GaZn2CuTe4 (I-42m), platinum at the gallium position / an ML model of the study of a defect (r2SCAN, against HSE06's band edges) (remark: further charges may be stable) / ΔEf of the defect at midgap under optimal growth conditions for its formation: 1.6 eV
SnRe2BaO10 (C2/c) / ML-DFT-HSE06 / predicted E_gap: 4.7 eV
HfSrN2 (P4/nmm), hafnium vacancy, growth conditions most conducive to defect formation / ML-r2SCAN with HSE06 band edges (remark: further charges may be stable) / E_form (EF at midgap): 5.3 eV
SnZnNa2S4 (I-42m), temperature: 300 / ML-DFT-r2SCAN / isotopically pure average lattice thermal conductivity at room temperature (r2SCAN, BTE): 1.8 W/mK
NiMgLi2O4 (P2/c), chlorine at the oxygen position / ML-DFT-HSE06 (remark: further charges may be stable) / trap level Et − Ev (+1/0): 1.6 eV
Nb2AlC/AlN(10-10) Schottky contact / ML-DFT-r2SCAN / interfacial energy per unit area (γ_int): 1.9 J/m2
CrCsH2Cl6 (C2/c) / ML-r2SCAN+U+rVV10 / mh: 7 m0
ScGaO3 (R-3), (01-12) surface / ML-DFT-r2SCAN / VBM depth below vacuum: 6.0 eV
amorphous N33Si25Mg21Zr21 oxide / ML-r2SCAN+rVV10 (remark: a learned potential made the glass) / mass density (ρ): 3.6 g/cm³
Ni9Ti2Zr (R-3m) / ML-DFT-r2SCAN / elastic shear modulus: 97 GPa
Tb2O2Te(103) (I4/mmm) grown on Te(10-10) (P3121) / ML-r2SCAN+rVV10 with HSE06 band edges (remark: 4f levels left out) / VBO (Tb2O2Te − Te): -0.2 eV
Hg2MgTe3 (C2/m), mercury self-interstitial / ML-DFT-HSE06 (remark: further charges may be stable) / trap level Et − Ev (+1/0): 0.9 eV
monolayer InSe on Ag(111) / ML-r2SCAN+rVV10 / energy per unit area to separate the interface into unrelaxed slabs: 0.6 J/m2
TaCu2KSe4 (Ama2) / ML-r2SCAN+rVV10 (remark: without LO-TO splitting) / top zone-centre optical mode: 298 cm-1
InSiS3 (P-31m) / ML-DFT-HSE06 / clamped-ion dielectric permittivity ε(∞): 6.0
NaSbO3/PbGeO3 interface grown on SrSnO3(001) / an ML model of a dielectric-dependent hybrid + spin-orbit coupling (remark: this method failed a lab check) / CBO (PbGeO3 − NaSbO3): -0.6 eV
MgB2 (P6/mmm), (10-11) face / ML-BEEF-vdW, on RPBE's structures / E_ads(H) from BEEF-vdW: -0.8 eV
LaSbSiO6 (P21/m), (10-2) surface / ML-DFT-r2SCAN / VBM depth below vacuum: 6.8 eV
ZnW7 (Im-3m), (310) face / ML-DFT-r2SCAN / surface formation energy: 3.4 J/m2
Al0.875Ga0.125Sb/In0.8125Al0.1875As0.25P0.75 interface grown on GaSb(001) / ML-HSE06 + spin-orbit coupling (remark: this method failed a lab check) / CBO (In0.8125Al0.1875As0.25P0.75 − Al0.875Ga0.125Sb): -0.8 eV
CuAl/Si(111) Schottky contact / ML-DFT-r2SCAN / interfacial energy per unit area (γ_int): 1.0 J/m2
Ir4H12Cl4Se2Pt (Cmce) / ML-r2SCAN+rVV10 / average electron effective mass: 0.9 m0
Hf3W10C13 (R-3m) / ML-DFT-r2SCAN / bulk modulus B0: 351 GPa
a-B0.8Ta0.2O1.7 gate dielectric on 4H-SiC / ML-r2SCAN with hybrid band edges (remark: a learned potential made the glass; this method failed a lab check) / CBO (B0.8Ta0.2O1.7 − 4H-SiC): 1.6 eV